Machine-learning estimates, not calculations

Calculations on orthorhombic VB (010) on orthorhombic CuTe (001) with estimated r2SCAN+rVV10 yield a work of separation of 2.25 J/m².
Calculations on P-3m1 Ti2O(10-10) on Fm-3m YN(100) with estimated r2SCAN+rVV10 (remark: this method failed a lab check: work of separation) yield a work of separation of 2.04 J/m².
Calculations on Pm-3m TiRu(110) on Pa-3 PdSb2(111) with estimated r2SCAN+rVV10 yield a work of separation of 2.92 J/m².
Calculations on Fm-3m K2Te(111) on Pm-3m BaSnO3(110) with estimated r2SCAN+rVV10 yield a work of separation of 0.4 J/m².
With estimated r2SCAN+rVV10, we obtain for c-BN (110) on trigonal SrMg2As2 (10-11) a work of separation of 0.58 J/m².
Calculations on P63/mmc Cr2AlC(0001) on Pnma AlO2H(100) with estimated r2SCAN+rVV10 (remark: this method failed a lab check: work of separation) yield a work of separation of 0.78 J/m².
With estimated r2SCAN+rVV10, we obtain for cubic Ir (100) on CaFe2O4-type SrY2O4 (001) (remark: this method failed a lab check: work of separation) a work of separation of 1.94 J/m².
With estimated r2SCAN+rVV10, we obtain for fcc Pt (110) on hexagonal HfB2 (10-11) a work of separation of 4.75 J/m².
With estimated r2SCAN+rVV10, we obtain for Pm-3m Pd3Sn(100) on I-42d CuInSe2(101) (remark: this method failed a lab check: work of separation) a work of separation of 1.89 J/m².
Calculations on the Hf (0001)/HfC (001) interface with estimated r2SCAN+rVV10 (remark: this method has passed no lab check, and failed one on pairs that react) yield a work of separation of 3.13 J/m².
Calculations on cubic TiIr3 (100) on hexagonal NiSb (10-11) with estimated r2SCAN+rVV10 yield a work of separation of 3.78 J/m².
Calculations on cubic Cu3Au (100) on monoclinic Cu2SiS3 (010) with estimated r2SCAN+rVV10 (remark: this method failed a lab check: work of separation) yield a work of separation of 1.72 J/m².
With estimated r2SCAN+rVV10, we obtain for tetragonal Ta4N5 (100) on tetragonal ScVO4 (100) (remark: this method failed a lab check: work of separation) a work of separation of 2.12 J/m².
Calculations on antiperovskite Ti3InN (100) on bcc Mo (110) with estimated r2SCAN+rVV10 yield a work of separation of 4.24 J/m².
With estimated r2SCAN+rVV10, we obtain for cubic Ca (110) on hcp Os (10-10) a work of separation of 2.92 J/m².
With estimated r2SCAN+rVV10, we obtain for marcasite-type CuSe2 (001) on orthorhombic Ag3Sn (100) a work of separation of 1.1 J/m².
With estimated r2SCAN+rVV10, we obtain for cubic TiN (100) on cubic AcH2 (111) a work of separation of 1.05 J/m².
Calculations on Fm-3m CoSi2(111) on Fm-3m Rh(100) with estimated r2SCAN+rVV10 yield a work of separation of 4.71 J/m².
Calculations on cubic NaBr (100) on cubic SrF2 (110) with estimated r2SCAN+rVV10 yield a work of separation of 0.33 J/m².
Calculations on P213 PdGa(100) on Pmc21 ScAlN2(010) [wurtzite (10-10)] with estimated r2SCAN+rVV10 (remark: this method failed a lab check: work of separation) yield a work of separation of 2.3 J/m².
Calculations on hexagonal Ru (10-11) on orthorhombic SiS2 (010) with estimated r2SCAN+rVV10 (remark: this method failed a lab check: work of separation) yield a work of separation of 2.26 J/m².
With estimated r2SCAN+rVV10, we obtain for tetragonal MoO2 (100) on fcc Au (110) a work of separation of 0.71 J/m².
Calculations on fcc Ni (110) on columbite MgNb2O6 (010) with estimated r2SCAN+rVV10 (remark: this method failed a lab check: work of separation) yield a work of separation of 1.71 J/m².
With estimated r2SCAN+rVV10, we obtain for fcc Cu (111) on monoclinic Sc2Si2O7 (110) (remark: this method failed a lab check: work of separation) a work of separation of 0.74 J/m².
With estimated r2SCAN+rVV10, we obtain for orthorhombic SrRuO3 (010) on cubic Ir3Ge7 (100) a work of separation of 1.73 J/m².
With estimated r2SCAN+rVV10, we obtain for rhombohedral Bi4Se3 (0001) on rhombohedral BiI3 (01-12) (remark: this method failed a lab check: work of separation) a work of separation of 0.25 J/m².
Calculations on P4/mmm TiAl(001) on R-3m KNdS2(0001) with estimated r2SCAN+rVV10 (remark: this method failed a lab check: work of separation) yield a work of separation of 0.49 J/m².
With estimated r2SCAN+rVV10, we obtain for orthorhombic MoO3 (100) on orthorhombic ZnGeN2 (010) a work of separation of 0.86 J/m².
Calculations on TaN (10-11) [P-6m2] on orthorhombic CaH2 (011) with estimated r2SCAN+rVV10 (remark: this method failed a lab check: work of separation) yield a work of separation of 2.36 J/m².
Calculations on orthorhombic Ir2Si (001) on rock-salt LiH (100) with estimated r2SCAN+rVV10 (remark: this method failed a lab check: work of separation) yield a work of separation of 1.38 J/m².
With estimated r2SCAN+rVV10, we obtain for cubic BP (110) on tetragonal Cs2HgO2 (001) a work of separation of 0.4 J/m².
Calculations on P63/mmc MnTe(0001) on R-3m Sr2NBr(0001) with estimated r2SCAN+rVV10 yield a work of separation of 0.96 J/m².